Estimated by a model fitted to DFT

| Crystal | Functional | Remark | Work of separation [J/m²] |
|---|---|---|---|
| orthorhombic Ag3Sn (021) covered by tetragonal Sn (101) | ML-predicted r2SCAN+rVV10 | - | 1.29 |
| SiO2 (101) (P41212) covered by orthorhombic TiGe2 (010) | ML-predicted r2SCAN+rVV10 | this method failed a lab check: work of separation | 2.15 |
| cubic LiCl (100) covered by orthorhombic ScAlN2 (010) [wurtzite (10-10)] | ML-predicted r2SCAN+rVV10 | - | 0.91 |
| Pt3Sn (111) on a LiCl (110) (rock salt type) substrate | ML-predicted r2SCAN+rVV10 | this method failed a lab check: a work of adhesion's change between two substrates | 0.47 |
| CdSb-type ZnAs (100) covered by face-centered cubic Ni (100) | ML-predicted r2SCAN+rVV10 | this method failed a lab check: work of separation | 2.71 |
| tetragonal ZrH2 (101) covered by hexagonal NbN (10-10) | ML-predicted r2SCAN+rVV10 | - | 2.68 |
| orthorhombic V3B4 (001) covered by hexagonal PtSb (10-11) | ML-predicted r2SCAN+rVV10 | - | 3.76 |
| cubic CdF2 (110) covered by rhombohedral Bi (0001) | ML-predicted r2SCAN+rVV10 | this method failed a lab check: work of separation | 0.5 |